* amorphous S86La14 oxynitride with 37% N: ML-HSE06 hybrid DFT (remark: a learned potential made the glass) predicted gap with tail states 4.02 eV
* amorphous Mg51Al35Sb14 oxide: ML-r2SCAN meta-GGA (remark: a learned potential made the glass) predicted gap with tail states 3.32 eV
* amorphous Fe47Si46Ta7 oxynitride with 8% N: ML-r2SCAN meta-GGA (remark: a learned potential made the glass) predicted gap with tail states 2.75 eV
* a-Ge0.13As0.31Se0.56: ML-r2SCAN+D3 (remark: a learned potential made the glass) predicted gap without tail states 1.71 eV
* amorphous aluminum silicon tantalum oxynitride (Si/(Al+Si+Ta) = 0.25, Ta/(Al+Si+Ta) = 0.18, N/(N+O) = 0.37): ML-r2SCAN meta-GGA (remark: a learned potential made the glass) predicted gap with tail states 2.77 eV
* a-As0.4Sb0.16Se0.44: ML-r2SCAN+D3 (remark: a learned potential made the glass) predicted gap without tail states 1.47 eV
* a-As0.24Te0.56Se0.2: ML-HSE06 hybrid DFT (remark: a learned potential made the glass) predicted gap without tail states 1.41 eV
* amorphous Ge18S4Se78: ML-r2SCAN+D3 (remark: a learned potential made the glass) predicted gap without tail states 1.78 eV
* amorphous Y47As44Ta9 oxynitride with 13% N: ML-r2SCAN meta-GGA (remark: a learned potential made the glass) predicted gap with tail states 3.26 eV
* amorphous As73Al27 oxynitride with 24% N: ML-r2SCAN meta-GGA (remark: a learned potential made the glass) predicted gap with tail states 2.74 eV
* a-Ta0.34Si0.34Y0.32O2.01: ML-r2SCAN meta-GGA (remark: a learned potential made the glass) predicted gap with tail states 4.03 eV
* amorphous Si71Sc29 oxynitride with 23% N: ML-HSE06 hybrid DFT (remark: a learned potential made the glass) predicted gap with tail states 4.44 eV
* a-Ga0.16As0.11Te0.73: ML-r2SCAN+D3 (remark: a learned potential made the glass) predicted gap without tail states 0.95 eV
* amorphous Si63Al25Sr12 oxynitride with 9% N: ML-r2SCAN meta-GGA (remark: a learned potential made the glass) predicted gap with tail states 3.94 eV
* a-Si0.13Te0.48Se0.39: ML-HSE06 hybrid DFT (remark: a learned potential made the glass) predicted gap without tail states 1.63 eV
* a-Si0.45Se0.55: ML-r2SCAN+D3 (remark: a learned potential made the glass) predicted gap without tail states 2.07 eV
* amorphous aluminum magnesium oxynitride (Mg/(Al+Mg) = 0.03, N/(N+O) = 0.1): ML-r2SCAN meta-GGA (remark: a learned potential made the glass) predicted gap with tail states 3.43 eV
* a-Si0.31Sb0.12Te0.21Se0.36: ML-r2SCAN+D3 (remark: a learned potential made the glass) predicted gap without tail states 1.69 eV
* a-Ge0.89Ti0.11O2: ML-HSE06 hybrid DFT (remark: a learned potential made the glass) predicted gap with tail states 4.87 eV
* amorphous Si39Sb7Se32Te22: ML-r2SCAN+D3 (remark: a learned potential made the glass) predicted gap without tail states 1.64 eV
* amorphous titanium germanium aluminum oxynitride (Ge/(Ti+Ge+Al) = 0.25, Al/(Ti+Ge+Al) = 0.11, N/(N+O) = 0.08): ML-HSE06 hybrid DFT (remark: a learned potential made the glass) predicted gap with tail states 3.58 eV
* amorphous Ga35Se18S47: ML-r2SCAN+D3 (remark: a learned potential made the glass) predicted gap without tail states 2.18 eV
* a-Al0.45Ta0.31Si0.24O1.93: ML-r2SCAN meta-GGA (remark: a learned potential made the glass) predicted gap with tail states 3.80 eV
* a-Ge0.26As0.06Se0.68: ML-r2SCAN+D3 (remark: a learned potential made the glass) predicted gap without tail states 1.75 eV